formula & theory & remark & work of interfacial separation [J/m^2] \\
\hline
ZnSe (100)/Ti$_8$C$_5$ (01-12) stack & ML-r2SCAN+rVV10 & this method failed a lab check & 2.05 \\
Fm-3m HfC(100) on P-4m2 AlGaAs2(100) [zincblende (110)] & ML-r2SCAN+rVV10 & this method failed a lab check & 1.05 \\
MnSe (100)/trigonal SiO$_2$ (01-11) stack & ML-r2SCAN+rVV10 & this method failed a lab check & 1.10 \\
Cmmm Nb5B6(010) on Fm-3m ZrO2(110) & ML-r2SCAN+rVV10 & this method failed a lab check & 2.47 \\
Fm-3m VN(100) on P63/mmc AgAlO2(10-10) & ML-r2SCAN+rVV10 & this method failed a lab check & 1.03 \\
Ti$_3$AlC$_2$ (0001)/Bi$_2$O$_2$Se (103) stack & ML-r2SCAN+rVV10 & this method failed a lab check & 4.10 \\
CaMg$_2$As$_2$ (0001)/MgB$_9$N (0001) stack & ML-r2SCAN+rVV10 & this method failed a lab check & 1.46 \\
FeB (210)/HfRu (100) stack & ML-r2SCAN+rVV10 & this method failed a lab check & 4.48 \\